ML estimates for materials that may not exist (not calculations)

When a Zn self-interstitial in orthorhombic ordered Mg0.5Zn0.5As2 [P222_1] is calculated with ML-r²SCAN+rVV10 with HSE06 band edges (remark: further charges may be stable), the (0/-) thermodynamic transition level above the valence band edge is 1.55 eV.
When N incorporated on the Se sublattice in rhombohedral ScYSe3 [R3] is calculated with ML-r²SCAN with HSE06 band edges (remark: further charges may be stable), the (0/-) thermodynamic transition level above the valence band edge is 0.10 eV.
We ran ML-r²SCAN with HSE06 band edges on Si incorporated on the N sublattice in sodalite-type Mg4P6N12S (remark: further charges may be stable) and found that its (0/-) thermodynamic transition level above the valence band edge is 4.03 eV.
We ran ML-HSE06 on N on S's site in Sr4Zn11Sb2PbS13 [Cmcm] (remark: further charges may be stable) and found that its (0/-) thermodynamic transition level above the valence band edge is 0.06 eV.